Machine-learning estimates, not calculations

According to ML-predicted r2SCAN+rVV10, Ni2B(101) [I4/mcm] on CuAu(110) [P4/mmm] has a W_sep of 3.17 J/m².